These calculated values have been blurred a little, so none is exact.

For the Fe–C complex (Fe_Ga–C_O) in β-gallium sesquioxide (#12), the approximate r²SCAN complex binding energy (C_O⁰ + Fe_Ga⁰ -> (C_O-Fe_Ga)⁰, isolated defects minus complex) is 0.29 eV.
In the case of the O–N complex (O_C–N_C) in 4H-carborundum (#186), the complex binding energy (N_C⁺ + O_C²⁺ -> (N_C-O_C)³⁺, isolated defects minus complex) from approximate r²SCAN is -1.11 eV.
Using approximate HSE, we find that the complex binding energy (Fermi level at the conduction band minimum, isolated defects minus complex) for the Si–Ge complex (Si_N–Ge_Si) in beta-trisilicon tetranitride (remark: some electrons of Ge_Si–Si_N(-3) may be the host's own; Ge_Si–Si_N can rearrange into a lower defect) is about 0.80 eV.
The complex binding energy (As_Si⁺ + C_i⁰ -> (As_Si-C_i)⁺, isolated defects minus complex) for the C–As complex (C_i–As_Si) in 4H-carborundum, according to approximate r²SCAN, is -0.16 eV.
The short answer is that the approximate PBE0 complex binding energy (Si_Al³⁻ + Ti_Al⁻ -> (Si_Al-Ti_Al)⁴⁻, isolated defects minus complex) for the Ti–Si complex (Ti_Al–Si_Al) in alpha-aluminum(III) oxide (#167) (remark: some electrons of Si_Al(-3) may be the host's own) is about -0.1 eV.
